Approximate values from a learned model for known or invented materials (not simulated directly).

When LiBeNb₄SiN₉ in C2/c (for T = 300 K) is calculated with ML-r²SCAN, the frequency below which heat is carried (50%) is 73 cm-1. When AtI in Pnma is calculated with ML-HSE06+D3, the density is 6.4 g/cm³. We ran ML-r²SCAN on Mg₂RuGe₂ in C2/m and found that its highest plasma frequency is 4.2 eV. When BaMgNiSeO₆ in F-43m is calculated with ML-r²SCAN, the largest clamped film e31f is 0.6 C/m². When a tetragonal Si₃Ge(112) [diamond structure (110)]/rhombohedral RbErO₂(10-14) stack is calculated with ML-r²SCAN+rVV10 with HSE06 band edges (remark: 4f levels left out), the conduction offset (film less substrate) is -1.2 eV. When Zn0.5625Cd0.4375Se/Si0.125Ge0.875 on InP(001) is calculated with ML-HSE06+SOC, the predicted first layer's gap is 1.8 eV. We ran ML-r²SCAN+rVV10 on ZrTl₆Te₃Se₁₄ in P-1 and found that its volume is 29 Å³ per atom. We ran ML-r²SCAN on Sc₃Pt₂Au in P4/mmm and found that its longitudinal sound speed is 4.2 km/s. We ran ML-r²SCAN on Ca₃Pd₆Bi₅ in Immm and found that its absorption of a small sphere in water (400 to 700 nm) is 20 μm²/μm³. When TiRuNiGa in F-43m is calculated with ML-r²SCAN, the vibrational free energy (600 K) is -129 meV/atom. When K₂MoO₂(P₂O₇) in C2/c is calculated with ML-r²SCAN, the electron density of states mass is 14 m_e. We ran ML-r²SCAN on Ba₂SnRu₃Ge₄ in P-4m2 and found that its absorption of a small sphere in water (400 to 700 nm) is 17 μm²/μm³. We ran ML-r²SCAN on Sc₂Fe₉Al₈ in R-3m and found that its reflectance (450 nm) is 50 %. When In₅Al₄Sn in Cm is calculated with ML-r²SCAN, the cohesive energy with spin-orbit coupling is 2.7 eV/atom. We ran ML-r²SCAN on CaLa₃In₂ in Pmma and found that its least unscreened plasma energy over polarisations is 1.3 eV. When amorphous As21Se54S25 is calculated with ML-r²SCAN+rVV10 (remark: a learned potential made the glass), the mean coordination is 2. When TiCrO₂ in C2/m is calculated with ML-r²SCAN+U, the distance to the next conduction band of its spin is 0.2 eV. We ran ML-r²SCAN+U+rVV10 on MgMn₄Ga₂O₁₂ in C2 and found that its mean field temperature is 61 K. When Ca2GdSbO6 in R-3 is calculated with ML-r²SCAN, the predicted least direct gap with spin-orbit coupling is 4.6 eV. When IrGe₃ in P4/nmm is calculated with ML-r²SCAN, the universal anisotropy index is 0.8. We ran ML-r²SCAN+rVV10 on Tl2PaF4Cl2 in C2/m and found that its net magnetic moment is 0.10 μB per atom. When ScAsO₃ in C2/c (for T = 300 K) is calculated with ML-r²SCAN, the lattice thermal conductivity is 6 W/(m K). When BH₄Sr(CO₃)(OH)₂ in Pnma is calculated with ML-r²SCAN+rVV10, the longitudinal sound speed is 4.8 km/s. We ran ML-r²SCAN on CrF₃ in Im-3 and found that its mean phonon frequency is 337 cm-1.